Surrogate-model predictions

* X2 oxyorthosilicate-type Y2SiO5 (001) with an Au (111) overlayer: ML-estimated r2SCAN+rVV10 (remark: this method failed a lab check: a work of adhesion's change between two substrates) ideal work of separation (W_sep) 0.78 J/m2
* face-centered cubic Al (110) deposited on ilmenite-type CaSnO3 (10-14): ML-estimated r2SCAN+rVV10 (remark: this method failed a lab check: work of separation) separation work 1.98 J/m2
* Fm-3m SnF3(100) on P3121 Te(10-10): ML-estimated r2SCAN+rVV10 separation work 0.21 J/m2
* P63mc BeO(11-20) on R-3m Ca2AsI(10-14): ML-estimated r2SCAN+rVV10 separation work 0.46 J/m2
* tetragonal Ta2Se (001) deposited on monoclinic BiO2 (11-1): ML-estimated r2SCAN+rVV10 (remark: this method failed a lab check: work of separation) separation work 0.43 J/m2
* monoclinic NbTe2 (20-1) deposited on monoclinic Pt3Si (110): ML-estimated r2SCAN+rVV10 separation work 1.2 J/m2
* I41/amd Sn(100) on Pnnm PtGe2(110): ML-estimated r2SCAN+rVV10 separation work 1.08 J/m2
* orthorhombic YGe3 (021) deposited on cubic Ni3Ge (100): ML-estimated r2SCAN+rVV10 separation work 3.81 J/m2
* cubic MgAu (110) deposited on rhombohedral Al2O3 (01-12): ML-estimated r2SCAN+rVV10 (remark: this method failed a lab check: work of separation) separation work 1.52 J/m2
* rhombohedral Ti5Al2C3 (0001) deposited on hexagonal Zr5Ge3 (10-10): ML-estimated r2SCAN+rVV10 separation work 3.84 J/m2
* MnP-type NiSi (011) with an Ag (001) overlayer: ML-estimated r2SCAN+rVV10 (remark: this method has passed no lab check, and failed one on pairs that react) ideal work of separation (W_sep) 2.21 J/m2
* Cmcm InPO4(011) on P-3m1 La2O3(01-11): ML-estimated r2SCAN+rVV10 separation work 1.24 J/m2
* antifluorite Ir2P (110) deposited on cubic Na2Se (110): ML-estimated r2SCAN+rVV10 (remark: this method failed a lab check: work of separation) separation work 1.1 J/m2
* antifluorite Ir2P (110) deposited on tetragonal TiSb2 (110): ML-estimated r2SCAN+rVV10 separation work 2.77 J/m2
* trigonal MgAl2C2 (0001) deposited on trigonal Te (10-10): ML-estimated r2SCAN+rVV10 separation work 0.67 J/m2
* trigonal IrGe4 (0001) deposited on hexagonal InN (0001)A: ML-estimated r2SCAN+rVV10 (remark: this method failed a lab check: work of separation) separation work 2.76 J/m2